Properties predicted by machine learning for possibly hypothetical materials (not first-principles results).

With ML-r²SCAN, we obtain for Cs$_2$Fe$_2$Sb$_2$O$_7$ (P$\bar{1}$, triclinic) a m$_h$* of 17.7 m₀.
Calculations on an In$_{0.625}$Al$_{0.25}$Ga$_{0.125}$P/AlAsP (P content 87.5%) heterostructure (substrate: GaAs(001)) with ML-HSE06 + SOC (remark: this method failed a lab check) yield a barrier height for holes going from In$_{0.625}$Al$_{0.25}$Ga$_{0.125}$P to AlAs$_{0.125}$P$_{0.875}$ of 0.26 eV.
Calculations on a $\mathrm{Cl_{Se}}$ center in Ba$_2$GeTe$_2$Se$_2$ (P2$_1$/m, monoclinic) (in the growth that favours it most) with ML-r2SCAN+rVV10 with HSE06 band edges (remark: further charges may be stable) yield an energy of defect formation with the Fermi level at the gap centre of 1.15 eV.
Calculations on the Ru host with As solute at T = 400 K with ML-r²SCAN yield a grain boundary segregation free energy of -0.98 eV.
With ML-r²SCAN, we obtain for the Sb–Au exchange defect in AuSb$_5$ (C2/m, monoclinic) (charge: 0) a ΔE for site exchange of a nearby atom pair of 0.47 eV.
With ML-r2SCAN with HSE06 band edges, we obtain for F on O's site in LiWO2 (P63/mmc) (in the growth that favours it most) (remark: further charges may be stable) an energy of defect formation with the Fermi level at the gap centre of 2.25 eV.
With ML-r²SCAN, we obtain for YScAl$_3$Si$_2$(0 1 0) (Cm, monoclinic) a γ$_{surf}$ of 1.34 J m⁻².
Calculations on Cs$_4$B$_9$Se$_9$ (P$\bar{1}$, triclinic) with ML-HSE yield a predicted bandgap energy of 3.39 eV.
Calculations on CsSrBiRh$_3$ (R$\bar{3}$m, rhombohedral) with ML-r²SCAN yield a formation energy from the elements of -0.18 eV per atom.
With ML-r²SCAN, we obtain for Li$_2$AcPd$_3$ (P6/mmm, hexagonal) a shear elastic modulus of 31.6 GPa.
With ML-r2SCAN+U on a learned potential's paths, we obtain for iron diffusion via vacancies in alpha-iron(II) orthosilicate (ion charge: 2, path: the easiest) a migration barrier of 0.80 eV.
Calculations on a Ge/InGaAs (In content 18.75%) heterostructure (substrate: Si(001)) with ML-HSE06 + SOC (remark: this method failed a lab check) yield a barrier height for holes going from Ge to In$_{0.1875}$Ga$_{0.8125}$As of 0.51 eV.
Calculations on amorphous B$_{0.25}$C$_{0.54}$N$_{0.21}$ (density 2.589 g/cm³) with ML-r2SCAN+rVV10 (remark: a learned potential made the glass) yield a ΔE$_f$ of 0.01 eV per atom.
Calculations on AuBr(001) (P4$_2$/ncm)/SrH$_2$(100) (Pnma) with ML-r2SCAN+rVV10 with HSE06 band edges yield a barrier height for holes going from AuBr to SrH$_2$ of 0.10 eV.
Calculations on CuAl$_3$PN$_5$ (P2$_1$, monoclinic) with ML-r2SCAN+rVV10 yield a shear elastic modulus of 121 GPa.
With ML-r2SCAN with HSE06 band edges, we obtain for MoAl5 on CdTe(110) (remark: this method failed a lab check) an n-type Schottky barrier height of 0.07 eV.
Calculations on the AlN(0001)–Mo$_3$Si interface with ML-r²SCAN yield an interfacial energy of 2.63 J m⁻².
With ML-r2SCAN+rVV10, we obtain for CsBiTeSe (R3m) a formation energy from the elements of -0.83 eV per atom.
With ML-r2SCAN with hybrid band edges, we obtain for the Zn$_{0.9}$Ti$_{0.1}$O$_{1.1}$/Si insulator-semiconductor interface (remark: a learned potential made the glass; this method failed a lab check) a conduction-band offset ΔE$_c$ (Zn$_{0.9}$Ti$_{0.1}$O$_{1.1}$ minus Si) of -0.67 eV.
Calculations on Cu$_2$SnSb$_2$S (Cmc2$_1$, orthorhombic) with ML-HSE yield a formation energy from the elements of -0.10 eV per atom.
Calculations on a $\mathrm{Vac_{Pt}}$ (q = 0) center in VMoRuPt (Pmmm, orthorhombic) (Pt-rich) with ML-r²SCAN yield an energy of formation of 3.59 eV.
With ML-r²SCAN, we obtain for a dilute W solute in Ta (Im-3m) a dissolution energy from the elemental solute of -0.17 eV.
Calculations on the (110) surface of Fe2TaIn (Fm-3m) with ML-r²SCAN yield an energy of adsorption of CO (r²SCAN meta-GGA) of -2.37 eV.
With ML-r²SCAN, we obtain for K$_2$PF$_5$ (P2$_1$/c, monoclinic) a m$_e$* of 3.1 m₀.
Calculations on CaBa$_2$WO$_6$ (R3, rhombohedral) with ML-r²SCAN yield a shear elastic modulus of 48.1 GPa.
With ML-r²SCAN, we obtain for the O-terminated diamond(111)–ZrNi$_3$ interface an interfacial energy of -4.16 J m⁻².
With ML-r2SCAN+rVV10, we obtain for Ba$_2$RhRuO$_6$ (C2/m, monoclinic) a shear elastic modulus of 50 GPa.
With ML-GGA-PBEsol, we obtain for YSc$_2$FeGe$_3$C$_2$ (C2/m, monoclinic) a predicted bandgap energy of 0.00 eV.
Calculations on La$_2$Au$_6$Sn (P$\bar{3}$m1, trigonal) with ML-r²SCAN yield a predicted bandgap energy of 0.00 eV.
With ML-r2SCAN+rVV10, we obtain for amorphous Hf83Al17 oxynitride with 27% N (remark: a learned potential made the glass) a ΔE$_f$ of -3.08 eV per atom.
Calculations on SrB4N5H (P21/c) with ML-HSE yield a shear elastic modulus of 45.7 GPa.
With ML-r2SCAN+rVV10, we obtain for C$_{10}$H$_{28}$Cl$_2$N$_2$O$_2$S$_2$ (P$\bar{1}$, triclinic) a m$_e$* of 2.53 m₀.